{"formula": "Pt8Mn", "sg": "I4/mmm", "case": "(116) face", "xc": "an ML model of the study of adsorption in HSE06+D4 (starting from r2SCAN+rVV10's structures)", "hydrogen adsorption energy E_ads at the HSE06-D4 level [eV]": -0.7}
{"formula": "IrMnNi2O8", "sg": "Cmmm", "case": "(010) face", "xc": "ML-r2SCAN meta-GGA", "r²SCAN adsorption energy of HCOO [eV]": -0.6}
{"formula": "CuCoCr3Te6", "sg": "P312", "case": "(0001) surface", "xc": "ML-r2SCAN meta-GGA", "adsorption energy E_ads of O at the r2SCAN level [eV]": 1.1}
{"formula": "AuRh4Pt3Ba16", "sg": "R-3m", "case": "(10-11) face", "xc": "an ML model of the study of adsorption in HSE06+D4 (starting from r2SCAN's structures)", "hydrogen adsorption energy E_ads at the HSE06-D4 level [eV]": -0.6}
{"formula": "C18H15N3O", "sg": "P1", "case": "(100) face", "xc": "ML-RPBE", "adsorption energy of atomic hydrogen at the GGA-RPBE level [eV]": 0.4}
{"formula": "Ta2CSe2", "sg": "P-3m1", "case": "(20-21) face", "xc": "ML-RPBE", "OOH adsorption energy (RPBE) [eV]": 3.2}
{"formula": "Al2Mg", "sg": "C2/m", "case": "(001) face", "xc": "an ML model of the study of adsorption in HSE06+D4 (starting from r2SCAN's structures)", "ΔE_ads(CO) at the HSE06-D4 level [eV]": -0.7}
{"formula": "Be17Al2", "sg": "R-3m", "case": "(0001) face", "xc": "ML-RPBE", "adsorption energy of atomic nitrogen at the GGA-RPBE level [eV]": -1.5}
{"formula": "MgNb2", "sg": "P4_2/mnm", "case": "(110) face", "xc": "ML-RPBE", "adsorption energy of atomic carbon at the GGA-RPBE level [eV]": 1.0}
{"formula": "Ru2Be3Cu13", "sg": "P-6m2", "case": "(10-10) face", "xc": "ML-r2SCAN meta-GGA", "adsorption energy E_ads of N at the r2SCAN level [eV]": -0.2}
{"formula": "RuCaO4", "sg": "I4_1/amd", "case": "(001) face", "xc": "ML-RPBE", "adsorption energy of atomic chlorine at the GGA-RPBE level [eV]": 0.6}
{"formula": "Pd4Pt4Al", "sg": "I4/mmm", "case": "(301) surface", "xc": "ML-RPBE", "adsorption energy of atomic hydrogen at the GGA-RPBE level [eV]": -0.4}
{"formula": "SnIn6Mg2", "sg": "C2/m", "case": "(310) face", "xc": "ML-r2SCAN meta-GGA", "r²SCAN adsorption energy of NH3 [eV]": -0.7}
{"formula": "HoPd6Ga6", "sg": "Immm", "case": "(123) surface", "xc": "an ML model of the study of adsorption in HSE06+D4 (starting from r2SCAN's structures)", "ΔE_ads(CO) at the HSE06-D4 level [eV]": -1.2}
{"formula": "Hg3Er5", "sg": "P4/mmm", "case": "(001) face", "xc": "ML-r2SCAN meta-GGA", "adsorption energy E_ads of H at the r2SCAN level [eV]": -0.9}
{"formula": "WZr3Ta4Si16", "sg": "P222", "case": "(110) face", "xc": "ML-r2SCAN meta-GGA", "adsorption energy E_ads of N at the r2SCAN level [eV]": -1.3}
{"formula": "Mn2HfB2", "sg": "I4/mmm", "case": "(001) face", "xc": "ML-r2SCAN meta-GGA", "adsorption energy E_ads of H at the r2SCAN level [eV]": -0.9}
{"formula": "Zr2GeSi3", "sg": "Amm2", "case": "(100) face", "xc": "an ML model of the study of adsorption in HSE06+D4 (starting from r2SCAN's structures)", "nitrogen adsorption energy E_ads at the HSE06-D4 level [eV]": -1.1}
{"formula": "KV6Fe2P14", "sg": "I4/mmm", "case": "(213) surface", "xc": "ML-r2SCAN meta-GGA", "r²SCAN adsorption energy of CO [eV]": -1.6}
{"formula": "Be6Si2C5", "sg": "R-3", "case": "(0001) face", "xc": "ML-RPBE", "NH adsorption energy (RPBE) [eV]": 0.6}
{"formula": "InZr3N2", "sg": "P63/mmc", "case": "(10-10) surface", "xc": "an ML model of the study of adsorption in HSE06 (starting from r2SCAN's structures)", "adsorption energy E_ads of H at the HSE06 level [eV]": -0.8}
{"formula": "Ti10In8SnPd12", "sg": "I4/mmm", "case": "(112) surface", "xc": "ML-RPBE", "OH adsorption energy (RPBE) [eV]": -1.5}
{"formula": "Cu2TiS3", "sg": "C2/m", "case": "(20-1) surface", "xc": "an ML model of the study of adsorption in HSE06 (starting from r2SCAN+rVV10's structures)", "adsorption energy E_ads of O at the HSE06 level [eV]": 1.6}
{"formula": "Zr2Ge3Si", "sg": "Amm2", "case": "(211) face", "xc": "ML-r2SCAN meta-GGA", "adsorption energy E_ads of O at the r2SCAN level [eV]": -1.4}
{"formula": "Sn11Ba3", "sg": "Immm", "case": "(123) face", "xc": "an ML model of the study of adsorption in HSE06+D4 (starting from r2SCAN's structures)", "sulfur adsorption energy E_ads at the HSE06-D4 level [eV]": -1.0}
{"formula": "Ti6BSb2", "sg": "P-62m", "case": "(10-11) face", "xc": "ML-RPBE", "adsorption energy of atomic oxygen at the GGA-RPBE level [eV]": -3.2}
{"formula": "praseodymium orthovanadate (PrVO4)", "sg": "P1", "case": "(101) face", "xc": "ML-RPBE", "adsorption energy of atomic hydrogen at the GGA-RPBE level [eV]": 0.0}
{"formula": "AlGaIrRh", "sg": "P4mm", "case": "(104) face", "xc": "ML-RPBE", "adsorption energy of atomic nitrogen at the GGA-RPBE level [eV]": 0.5}
{"formula": "W2Se", "sg": "C2/m", "case": "(111) face", "xc": "ML-RPBE", "adsorption energy of atomic oxygen at the GGA-RPBE level [eV]": -0.5}
{"formula": "TaZrC", "sg": "Pmmn", "case": "(011) face", "xc": "ML-RPBE", "adsorption energy of atomic hydrogen at the GGA-RPBE level [eV]": -1.0}
{"formula": "Hf2MoCo3", "sg": "P63/mmc", "case": "(0001) surface", "xc": "ML-RPBE", "CO adsorption energy (RPBE) [eV]": -2.4}
{"formula": "Ni5In3Ta15Se19S4", "sg": "P4/nmm", "case": "(102) face", "xc": "ML-r2SCAN meta-GGA", "adsorption energy E_ads of H at the r2SCAN level [eV]": -0.8}